Estimates from a network trained on simulations for materials that may not exist:

At the ML-r2SCAN+rVV10 level, silver(001) bonded to andalusite-type Al2SiO5(101) (remark: this method failed a lab check) shows a work of separation W_sep of 0.60 J m⁻².

According to ML-r2SCAN+rVV10, indium(101) bonded to BaO-terminated cubic perovskite-type barium titanate (001) (remark: this method failed a lab check) has a work of separation W_sep of 0.57 J m⁻².

According to ML-r2SCAN+rVV10, Co(0001) on Co-ended CoSi(111) (FeSi structure) (remark: this method failed a lab check) has a work of separation W_sep of 3.78 J m⁻².

At the ML-r2SCAN+rVV10 level, platinum(111) bonded to MnP-type platinum silicide (111) (remark: this method failed a lab check) shows a work of separation W_sep of 3.59 J m⁻².

At the ML-r2SCAN+rVV10 level, La(111) on KTaO3(110) (cubic perovskite structure) (remark: this method failed a lab check) shows a work of separation W_sep of 1.84 J m⁻².

According to ML-r2SCAN+rVV10, tin(100) bonded to orthorhombic perovskite-type strontium stannate (001) (remark: this method failed a lab check) has a work of separation W_sep of 1.05 J m⁻².

At the ML-r2SCAN+rVV10 level, lanthanum(001) bonded to TaN-terminated ε-Fe2N-type ditantalum nitride (11−21) (remark: this method failed a lab check) shows a work of separation W_sep of 2.60 J m⁻².

At the ML-r2SCAN+rVV10 level, nickel monoaluminide (110) bonded to baryte-type barium sulfate (100) (remark: this method failed a lab check) shows a work of separation W_sep of 0.49 J m⁻².

At the ML-r2SCAN+rVV10 level, zirconium(0001) bonded to fluorite-type lead fluoride (111) (remark: this method failed a lab check) shows a work of separation W_sep of 2.39 J m⁻².

At the ML-r2SCAN+rVV10 level, gold(001) bonded to rock salt-type calcium oxide (001) (remark: this method failed a lab check) shows a work of separation W_sep of 0.87 J m⁻².

According to ML-r2SCAN+rVV10, rhodium(001) bonded to Hf-terminated orthorhombic perovskite-type strontium hafnate (101) (remark: this method failed a lab check) has a work of separation W_sep of 1.87 J m⁻².

At the ML-r2SCAN+rVV10 level, Cu3Au(111) bonded to B-terminated aluminium diboride-type vanadium diboride (0001) (remark: this method failed a lab check) shows a work of separation W_sep of 3.11 J m⁻².

According to ML-r2SCAN+rVV10, titanium nitride (001) bonded to andalusite-type Al2SiO5(001) (remark: this method failed a lab check) has a work of separation W_sep of 1.13 J m⁻².

According to ML-r2SCAN+rVV10, Y(0001) on Al-ended Ti2AlN(0001) (211 MAX structure) (remark: this method failed a lab check) has a work of separation W_sep of 2.68 J m⁻².

According to ML-r2SCAN+rVV10, tantalum(110) bonded to fluorite-type cobalt disilicide (111) (remark: this method failed a lab check) has a work of separation W_sep of 4.54 J m⁻².

At the ML-r2SCAN+rVV10 level, cerium(001) bonded to scheelite-type calcium tungstate (112) (remark: this method failed a lab check) shows a work of separation W_sep of 1.52 J m⁻².

At the ML-r2SCAN+rVV10 level, molybdenum(110) bonded to BaO-terminated cubic perovskite-type barium stannate (001) (remark: this method failed a lab check) shows a work of separation W_sep of 0.95 J m⁻².

According to ML-r2SCAN+rVV10, thallium(0001) bonded to titanium disilicide (111) (C54 type) (remark: this method failed a lab check) has a work of separation W_sep of 1.03 J m⁻².

According to ML-r2SCAN+rVV10, gold(111) bonded to aluminium diboride-type scandium diboride (10−11) (remark: this method failed a lab check) has a work of separation W_sep of 2.79 J m⁻².

At the ML-r2SCAN+rVV10 level, gold(111) bonded to rhombohedral trifluoride-type aluminum fluoride (01−12) (remark: this method failed a lab check) shows a work of separation W_sep of 0.30 J m⁻².

According to ML-r2SCAN+rVV10, gallium(010) bonded to rutile-type magnesium fluoride (101) (remark: this method failed a lab check) has a work of separation W_sep of 0.37 J m⁻².

According to ML-r2SCAN+rVV10, palladium(111) bonded to tantalum nitride (10−11) (ε-TaN type) (remark: this method failed a lab check) has a work of separation W_sep of 3.66 J m⁻².

According to ML-r2SCAN+rVV10, cobalt aluminide (110) bonded to delafossite-type PdCoO2(01−12) (remark: this method failed a lab check) has a work of separation W_sep of 2.67 J m⁻².

At the ML-r2SCAN+rVV10 level, platinum(001) bonded to rock salt-type calcium oxide (110) (remark: this method failed a lab check) shows a work of separation W_sep of 2.04 J m⁻².

According to ML-r2SCAN+rVV10, thallium(0001) bonded to baryte-type barium sulfate (100) (remark: this method failed a lab check) has a work of separation W_sep of 0.30 J m⁻².

According to ML-r2SCAN+rVV10, Cu3Au(111) bonded to olivine-type magnesium orthosilicate (100) (remark: this method failed a lab check) has a work of separation W_sep of 0.91 J m⁻².

According to ML-r2SCAN+rVV10, molybdenum(110) bonded to CrB-type niobium monoboride (111) (remark: this method failed a lab check) has a work of separation W_sep of 4.96 J m⁻².

At the ML-r2SCAN+rVV10 level, Ir(001) on Mo-ended MoC(0001) (tungsten carbide structure) (remark: this method failed a lab check) shows a work of separation W_sep of 6.24 J m⁻².

According to ML-r2SCAN+rVV10, platinum(001) bonded to Ta-terminated tantalum nitride (10−11) (tungsten carbide type) (remark: this method failed a lab check) has a work of separation W_sep of 5.63 J m⁻².

At the ML-r2SCAN+rVV10 level, Pt3Sn(111) bonded to delafossite-type copper aluminum oxide (01−12) (remark: this method failed a lab check) shows a work of separation W_sep of 1.11 J m⁻².

At the ML-r2SCAN+rVV10 level, tungsten(110) bonded to SrO-terminated cubic perovskite-type strontium titanate (001) (remark: this method failed a lab check) shows a work of separation W_sep of 1.15 J m⁻².

At the ML-r2SCAN+rVV10 level, ruthenium aluminide (110) bonded to B-terminated aluminium diboride-type zirconium diboride (0001) (remark: this method failed a lab check) shows a work of separation W_sep of 5.10 J m⁻².